This document contains no calculations or measurements, only machine-learned estimates of what each named method would give. Some random noise has been added.

With the ML-predicted r2SCAN functional, the segregation energy (final minus initial energy as the dopant leaves the semiconductor interior for the best interface site) for the Be_Si substitutional defect in the interfacial region of PdSi/Si(110) (remark: an idealized interface) works out to -1.4 eV.
For the dopant segregation energy (best interface site relative to the semiconductor interior, negative if the interface is preferred) of the TiRh3/Si(001) heterointerface hosting a single Se atom replacing Si (remark: an idealized interface), ML-predicted r2SCAN yields about -1.9 eV.
The predicted interfacial work of separation for an interface holding 7.2e14 O atoms per square centimetre between Pt(001) and delafossite-type PtCoO2(01-12) (remark: this method has passed no lab check, and failed one on pairs that react), using ML-predicted r2SCAN+rVV10, is 2.4 J m-2.
For an overlayer of TiAl(101) on fluorite-type NiSi2(111) with 9.0 B atoms per square nanometre at the buried interface (remark: not checked against measurements), the relaxed separation work expected from ML-predicted r2SCAN is about 2.55 J m-2.
The ML-predicted r2SCAN functional places the impurity-modified work of separation for Au(001) bonded to SiO2(101) (α-cristobalite type) with a sheet density of 1.2e15 H atoms per cm² in between (remark: not checked against measurements) at 0.1 J m-2.
The table lists the ML-predicted r2SCAN interface segregation energy (referenced to the dopant inside the semiconductor, negative if the best interface site attracts it) for a single C atom replacing Si at the interface of a-Y0.9Hf0.1O1.55 on SiGe3(001) (remark: an idealized interface; a learned potential made the glass) as -1.1 eV.
Note that the ML-predicted HSE06 complex binding energy (neutral pair from neutral constituents, > 0 is attractive) for the As_O-Pd_i complex in cubic indium sesquioxide is 2.2 eV.
[ML-predicted HSE06] The Eb for neutral defects (isolated defects minus complex) for the H_Si-Fe_Si complex in diamond cubic Si (Fd-3m) is 1.8 eV.
With the ML-predicted r2SCAN functional, the bulk-to-interface segregation energy for the Re2P/Si(001) heterointerface hosting Fe at an interstitial site (remark: an idealized interface) works out to -2.50 eV.
For reference, the ML-predicted r2SCAN relaxed separation work for the interface between Ga(010) and orthorhombic perovskite-type CaTiO3(001) containing N at 4.0 atoms per nm² (remark: not checked against measurements) is 0.54 J m-2.
Our ML-predicted HSE06 estimate of the pairing energy for neutral pair from neutral constituents (positive means attraction) for an Ag–Au defect pair (Ag(i)–Au(Ge)) in zinc-blende SiGe (F-43m, ordered alloy) is about 1.45 eV.
